Estimated by a model fitted to DFT

| Crystal | Method | Remark | Result |
|---|---|---|---|
| CsCl-type YbIn(100) on a fluorite CaF2(110) substrate | ML-estimated r²SCAN+rVV10 | this method failed a lab check: work of separation | interface separation energy 1.02 J m-2 |
| Pmmn Cu3Sn(100) on Fm-3m PbF2(111) | ML-estimated r²SCAN+rVV10 | this method failed a lab check: work of separation | interface separation energy 0.47 J m-2 |
| hexagonal La(0001) on a cubic KCl(100) substrate | ML-estimated r²SCAN+rVV10 | this method failed a lab check: work of separation | interface separation energy 0.38 J m-2 |
| Pm-3m Ti3InN(110) on P4132 Nb3Al2C(110) | ML-estimated r²SCAN+rVV10 | - | interface separation energy 4.04 J m-2 |
| trigonal Te(10-10) on a trigonal GeO2(10-11) substrate | ML-estimated r²SCAN+rVV10 | - | interface separation energy 0.6 J m-2 |
| monoclinic TaS3(10-2) on a trigonal ZrTe2(0001) substrate | ML-estimated r²SCAN+rVV10 | - | interface separation energy 0.17 J m-2 |
| trigonal Sc2C(10-10) on a cubic DyH2(111) substrate | ML-estimated r²SCAN+rVV10 | - | interface separation energy 1.56 J m-2 |
| Im-3m Na(110) on P63/mmc MoTe2(0001) | ML-estimated r²SCAN+rVV10 | this method failed a lab check: work of separation | interface separation energy 0.58 J m-2 |
| F-43m ZnSe(110) on R3m InSe(0001) | ML-estimated r²SCAN+rVV10 | - | interface separation energy 0.18 J m-2 |
| Ce(001) on TiO2-ended SrTiO3(001) (cubic perovskite structure) | ML-estimated r²SCAN+rVV10 | this method failed a lab check: a work of adhesion's change between two substrates | work of interfacial separation per unit area 2.46 J m-2 |
| cubic Yb(111) on a cubic BaS(100) substrate | ML-estimated r²SCAN+rVV10 | this method failed a lab check: work of separation | interface separation energy 0.75 J m-2 |
| cubic TiN(100) on a B2 HoMg(100) substrate | ML-estimated r²SCAN+rVV10 | - | interface separation energy 1.99 J m-2 |
| I4/m Hf5Te4(100) on Fm-3m Ni(110) | ML-estimated r²SCAN+rVV10 | - | interface separation energy 2.96 J m-2 |
| Ru(0001) in contact with RuB2(210) (ruthenium diboride structure) | ML-estimated r²SCAN+rVV10 | this method has passed no lab check, and failed one on pairs that react | work of interfacial separation per unit area 4.26 J m-2 |
| Pm-3m RuAl(111) on Pnma YScO3(110) | ML-estimated r²SCAN+rVV10 | this method failed a lab check: work of separation | interface separation energy 1.81 J m-2 |
| tetragonal V3B2(110) on an orthorhombic Sb2Se3(100) substrate | ML-estimated r²SCAN+rVV10 | this method failed a lab check: work of separation | interface separation energy 3.08 J m-2 |
| Al(111) in contact with BaO(001) (rock salt structure) | ML-estimated r²SCAN+rVV10 | this method failed a lab check: a work of adhesion's change between two substrates | work of interfacial separation per unit area 1.06 J m-2 |
| P63/mmc Mg(0001) on P63/mmc BaNiO3(10-10) | ML-estimated r²SCAN+rVV10 | this method failed a lab check: work of separation | interface separation energy 2.33 J m-2 |
| trigonal V6C5(0001) on a hexagonal Nb5N6(0001) substrate | ML-estimated r²SCAN+rVV10 | - | interface separation energy 2.85 J m-2 |
| cubic TiIr3(100) on a trigonal Si3N4(10-10) substrate | ML-estimated r²SCAN+rVV10 | this method failed a lab check: work of separation | interface separation energy 3.51 J m-2 |
| rhombohedral Ti2O3(11-20) on a TiO2(100) (P4_2/mnm) substrate | ML-estimated r²SCAN+rVV10 | this method failed a lab check: work of separation | interface separation energy 3.05 J m-2 |
| tetragonal CoPt(100) on a cubic TaIr3(100) substrate | ML-estimated r²SCAN+rVV10 | - | interface separation energy 5.69 J m-2 |
| Li(110) in contact with Ca-terminated CaTiO3(010) (orthorhombic perovskite structure) | ML-estimated r²SCAN+rVV10 | this method failed a lab check: a work of adhesion's change between two substrates | work of interfacial separation per unit area 1.02 J m-2 |
| Pm-3m ErMg(100) on C2/c GdNbO4(110) | ML-estimated r²SCAN+rVV10 | this method failed a lab check: work of separation | interface separation energy 1.97 J m-2 |